ML estimates (not first-principles results).

Calculations on Zr2Co3Cu (space group P6_3/mmc, #194) with ML-DFT-r2SCAN yield a Poisson ratio (ν) of 0.351.
With ML-DFT-HSE06, we obtain for Sr2SnS4 (space group Pnma) an estimated minimum direct band gap with spin-orbit coupling of 3.55 eV.
With ML-DFT-r2SCAN, we obtain for CdBiAt (space group P2_1/m, #11) a r2SCAN gap without SOC of 0.50 eV.
Calculations on CaMn5Ga3Ni3Pt (space group P1) with ML-DFT-r2SCAN yield an E_coh per atom of 3.91 eV atom⁻¹.
With ML-r²SCAN shifted to the HSE06 gap, we obtain for TlSrAs3S6 (space group Fdd2) a refractive index n in the crystallographic c direction at λ = 589 nm of 2.78.
Calculations on copper tetraiodomercurate (Cu2HgI4) (space group P-42m, #111) with ML-r²SCAN+rVV10 shifted to the HSE06 gap yield an ordinary-ray index of refraction at a wavelength of 589 nm of 2.67.
Calculations on Si5AgB3H4N2F10 (space group C2/m, #12) with ML-r²SCAN+rVV10 shifted to the HSE06 gap yield an estimated onset energy in excess of the band gap E_g of 0.294 eV.
With ML-r²SCAN+rVV10, we obtain for CsK3Na8SbP3 (space group R-3m, #166) a θ_D of 229 K.